Machine-learning estimates, not calculations

estimated r²SCAN+rVV10 gives Pd(001) on LiNbO3(11−20) (lithium niobate structure) (remark: this method failed a lab check: a work of adhesion's change between two substrates) a reversible work per unit area to separate the interface into two free surfaces of 1.04 J/m^2.
estimated r²SCAN+rVV10 gives orthorhombic YSi(111) on top of 1T'-MoTe$_2$(001) a work per unit area to separate the interface into two free surfaces of 0.88 J/m^2.
estimated r²SCAN+rVV10 gives tetragonal ZrO$_2$(100) on top of trigonal Te(10-10) a work per unit area to separate the interface into two free surfaces of 0.33 J/m^2.
estimated r²SCAN+rVV10 predicts that Im-3m V(110) on F-43m BP(110) (remark: this method failed a lab check: work of separation) has a work per unit area to separate the interface into two free surfaces of 3.97 J/m^2.
estimated r²SCAN+rVV10 predicts that Pm-3m ScPt3(111) on P6/mmm SrPd5(0001) has a work per unit area to separate the interface into two free surfaces of 3.61 J/m^2.
estimated r²SCAN+rVV10 predicts that cubic InAs(111)A on top of tetragonal FeGa$_3$(111) has a work per unit area to separate the interface into two free surfaces of 1.69 J/m^2.
estimated r²SCAN+rVV10 predicts that cubic ZrIr$_3$(100) on top of tetragonal BaWO$_4$(001) (remark: this method failed a lab check: work of separation) has a work per unit area to separate the interface into two free surfaces of 1.68 J/m^2.
estimated r²SCAN+rVV10 predicts that anti-ThCr2Si2-type Gd$_2$BiO$_2$(101) on top of orthorhombic Rh$_2$O$_3$(100) (remark: this method failed a lab check: work of separation) has a work per unit area to separate the interface into two free surfaces of 2.37 J/m^2.
estimated r²SCAN+rVV10 predicts that Fm-3m Ir(111) on I4/m Nb4N5(100) has a work per unit area to separate the interface into two free surfaces of 3.13 J/m^2.
estimated r²SCAN+rVV10 gives rhombohedral LiRhO$_2$(0001) on top of columbite CaNb$_2$O$_6$(010) a work per unit area to separate the interface into two free surfaces of 0.94 J/m^2.
estimated r²SCAN+rVV10 predicts that zinc-blende BeTe(110) on top of tetragonal CuInSe$_2$(110) has a work per unit area to separate the interface into two free surfaces of 1.13 J/m^2.
estimated r²SCAN+rVV10 gives Ca(111) in contact with Pd$_2$Si(10−11) (remark: this method has passed no lab check, and failed one on pairs that react) a reversible work per unit area to separate the interface into two free surfaces of 2.57 J/m^2.
estimated r²SCAN+rVV10 gives Fm-3m YP(100) on Pm-3m HfIr3(111) a work per unit area to separate the interface into two free surfaces of 2.78 J/m^2.
estimated r²SCAN+rVV10 gives Pd(001) on BeAl2O4(100) (olivine structure) (remark: this method failed a lab check: a work of adhesion's change between two substrates) a reversible work per unit area to separate the interface into two free surfaces of 1.73 J/m^2.
estimated r²SCAN+rVV10 predicts that α-Pa(110) on top of tetragonal Ti$_2$N(210) has a work per unit area to separate the interface into two free surfaces of 3.74 J/m^2.
estimated r²SCAN+rVV10 predicts that Cmcm Pd3Te2(010) on P6/mmm ScB2(0001) has a work per unit area to separate the interface into two free surfaces of 3.3 J/m^2.